According to ML-r2SCAN with HSE06 band edges, substitutional Si on the C site (Si_C) in Ca₂C [Fm3̄m, no. 225] (in the growth limit that most favours this defect) (remark: further charges may be stable) has a formation energy with Fermi level in mid gap of 1.28 eV.

At the ML model of the study of a defect (r2SCAN, against HSE06's band edges, with one trapped carrier's self-interaction removed) level, substitutional P on the S site (P_S) in K₃Y₃AgMgBiSe₃S₆ [P1, no. 1] (remark: further charges may be stable) shows a defect's formation energy in mid-gap, under the growth that favours it of 1.61 eV.

According to ML-r2SCAN+rVV10 with HSE06 band edges, interstitial Mn (Mnᵢ) in ZnMn₄S₅ [I4̄m2, no. 119] (in the growth limit that most favours this defect) (remark: further charges may be stable) has a formation energy with Fermi level in mid gap of 1.63 eV.

At the ML-r2SCAN with HSE06 band edges level, interstitial H (Hᵢ) in Cu₂CdSnSe₃S [Cm, no. 8] (in the growth limit that most favours this defect) (remark: further charges may be stable) shows a formation energy with Fermi level in mid gap of 1.28 eV.

At the ML model of the study of a defect (r2SCAN, against HSE06's band edges, with one trapped carrier's self-interaction removed) level, interstitial Al in Ti3GeO8 [Immm] (remark: further charges may be stable) shows a defect's formation energy in mid-gap, under the growth that favours it of -1.73 eV.

At the ML-r2SCAN with HSE06 band edges level, substitutional As on the Ge site (As_Ge) in In₂GeS₄ [Pnma, no. 62] (in the growth limit that most favours this defect) (remark: further charges may be stable) shows a formation energy with Fermi level in mid gap of 0.82 eV.

According to ML-r2SCAN with HSE06 band edges, F on O's site in Ba2LaTaO6 [P21/c] (in the growth that favours it most) (remark: further charges may be stable) has a formation energy with Fermi level in mid gap of -0.90 eV.

According to ML-r2SCAN+rVV10 with HSE06 band edges, a Si vacancy (V_Si) in Na₂SiS₃ [P1̄, no. 2] (in the growth limit that most favours this defect) (remark: further charges may be stable) has a formation energy with Fermi level in mid gap of 1.20 eV.

At the ML model of the study of a defect (r2SCAN, against HSE06's band edges) level, interstitial O (Oᵢ) in orthorhombic LuF₃ (remark: further charges may be stable) shows a defect's formation energy in mid-gap, under the growth that favours it of 3.50 eV.

According to ML-r2SCAN with HSE06 band edges, Ac on Ce's site in Ac3CuCeS7 [P63] (in the growth that favours it most) (remark: further charges may be stable) has a formation energy with Fermi level in mid gap of 0.54 eV.

According to ML-r2SCAN with HSE06 band edges, substitutional La on the Ca site (La_Ca) in Ca₂Ge₃O₈ [C2/m, no. 12] (in the growth limit that most favours this defect) (remark: further charges may be stable) has a formation energy with Fermi level in mid gap of -0.27 eV.

According to ML-r2SCAN with HSE06 band edges, N on O's site in Mg2SiO4 [P-3m1] (in the growth that favours it most) (remark: further charges may be stable) has a formation energy with Fermi level in mid gap of 2.65 eV.

At the ML model of the study of a defect (r2SCAN, against HSE06's band edges) level, substitutional Nd on the Ca site (Nd_Ca) in SrCaMgP₂ [Cmc2₁, no. 36] (remark: further charges may be stable) shows a defect's formation energy in mid-gap, under the growth that favours it of -0.04 eV.

According to an ML model of the study of a defect (r2SCAN, against HSE06's band edges), substitutional As on the Ge site (As_Ge) in chalcopyrite MgGeP₂ (remark: further charges may be stable) has a defect's formation energy in mid-gap, under the growth that favours it of 1.29 eV.

At the ML-r2SCAN with HSE06 band edges level, substitutional Mg on the Ga site (Mg_Ga) in BaInGaF₆ [P3m1, no. 156] (in the growth limit that most favours this defect) (remark: further charges may be stable) shows a formation energy with Fermi level in mid gap of -0.23 eV.

At the ML-r2SCAN with HSE06 band edges level, substitutional vanadium on the Si site in Ra₃La₂Si₆O₂₃ [P1̄, no. 2] (in the growth limit that most favours this defect) (remark: further charges may be stable) shows a formation energy with Fermi level in mid gap of 0.59 eV.